Properties predicted by machine learning for possibly hypothetical materials (not first-principles results).

With ML-r2SCAN+U, we obtain for the (20-25) surface of manganese pyroarsenate (R3) (from the bulk band edges) an ionisation energy of 6.5 eV.

With ML-r2SCAN+rVV10, we obtain for CsNa2P11 (R32) (temperature: 300) an isotopically pure average lattice thermal conductivity at room temperature (r2SCAN, BTE) of 0.4 W/(m·K).

With ML-r2SCAN meta-GGA, we obtain for SrPd2Ga3 (Cmcm) a ΔH_f of -0.7 eV/atom.

With ML-r2SCAN meta-GGA, we obtain for melt-quenched amorphous Si0.55Mg0.45O1.415N0.09 (remark: a learned potential made the glass) a formation energy of -2.8 eV/atom.

With ML-r2SCAN+D3, we obtain for melt-quenched amorphous Ga20Sb39Te20Se21 (remark: a learned potential made the glass) a formation energy of -0.2 eV/atom.

With ML-r2SCAN+rVV10, we obtain for melt-quenched amorphous Sn34Te21Se45 (remark: a learned potential made the glass) a Young's modulus (Y) of 23 GPa.

With ML-DFT (PBEsol), we obtain for the (0001) surface of Ce6PtO2 (P-31m) an E_vac − E_F of 3.2 eV.

With ML-r2SCAN meta-GGA, we obtain for Li3Pd2H7 (I4/mmm) an ω_p of 5.7 eV.

Calculations on Sc4Bi4Sb5O3 (R-3m) with ML-r2SCAN meta-GGA yield an estimated bandgap of 0.0 eV.

With ML-r2SCAN meta-GGA, we obtain for the (121) surface of Cs2Co3S4 (Ibam) a specific surface energy of 0.4 J m-2.

With ML-r2SCAN+rVV10 with HSE06 band edges, we obtain for an YScO3(110)/rhombohedral Al2O3(0001) junction a valence-band edge of the film above that of the substrate of 0.7 eV.

With ML-r2SCAN meta-GGA, we obtain for the (110) surface of YPd3Al2 (Imma) a specific surface energy of 1.5 J m-2.

With ML-r2SCAN meta-GGA, we obtain for Sr6In2N (Pmma) an estimated bandgap of 0.0 eV.

Calculations on a FeHf/amorphous ZrO2 stack with ML-r2SCAN meta-GGA (remark: a learned potential made the glass; this method failed a lab check) yield an effective work function of the metal on the dielectric of 3.8 eV.

Calculations on the (001) surface of PtP (Immm) with ML-r2SCAN meta-GGA yield a ΔE_F* (r2SCAN) of -0.6 eV.

With ML-r2SCAN+rVV10 with HSE06 band edges, we obtain for I41/a BaAu2O4(100) on F-43m GaAs(111)A, fit 3 a valence-band edge of the film above that of the substrate of -1.6 eV.

With ML-r2SCAN with HSE06 band edges, we obtain for a vacancy on the Ta sublattice in TaTeO4 (C2) (remark: further charges may be stable) an acceptor level (0/−1) above E_v of 0.9 eV.

With ML-r2SCAN+rVV10 with HSE06 band edges, we obtain for the Ga(010)/LaInO3(010) interface an n-type SBH of 1.5 eV.

Calculations on amorphous Nb45Ta25Al15Fe15 oxide with ML-r2SCAN+rVV10 (remark: a learned potential made the glass) yield a formation energy of -2.9 eV/atom.

With ML-HSE06 hybrid DFT, we obtain for Cs2CaPbF8 (P-3m1) an estimated bandgap of 5.5 eV.

Calculations on amorphous As34Ge23Te43 with an ML model of a learned potential yield a mass density of 5.1 g cm⁻³.

Calculations on the (110) surface of ZnFeZrO4 (Imma) with ML-r2SCAN+U yield an ionisation energy of 4.1 eV.

With ML-r2SCAN+rVV10, we obtain for Er2Al3N5 (Cmc21) a ΔH_f of -1.8 eV/atom.

Calculations on the (10-11) surface of YScNi2Sn5Rh (P-62m) with ML-r2SCAN meta-GGA yield an E_vac − E_F of 4.1 eV.

Calculations on a H interstitial in Cd4SeS3 (Pmn21) (growth conditions most conducive to defect formation) with ML-r2SCAN+rVV10 with HSE06 band edges (remark: further charges may be stable) yield an energy of defect formation with the Fermi level at the gap centre of 1.2 eV.

With an ML model of a learned potential, we obtain for melt-quenched amorphous Ga10Si23Se67 a mass density of 3.5 g cm⁻³.

With ML-r2SCAN meta-GGA, we obtain for Ra2CeHfO6 (C2/m) a ΔH_f of -3.5 eV/atom.

Calculations on Rb2ZrCl6 (Fm-3m) with ML-r2SCAN+U+rVV10 (remark: without LO-TO splitting) yield a highest optical phonon frequency at Γ of 332 1/cm.

With ML-r2SCAN+rVV10 with HSE06 band edges, we obtain for the Ti(0001)/CaF2(110) interface an n-type SBH of 2.6 eV.

With ML-r2SCAN+rVV10 with HSE06 band edges, we obtain for Pb(111) on KCl(001) (rock salt structure) an n-type SBH of 2.9 eV.

Calculations on melt-quenched amorphous Ge45Te20Se35 with ML-r2SCAN with HSE06's shift (remark: a learned potential made the glass; this method failed a lab check) yield an estimated Tauc-plot optical bandgap of 0.7 eV.

With ML-r2SCAN meta-GGA, we obtain for KEr(SO4)2 (P21/c) a m_e* of 4 m0.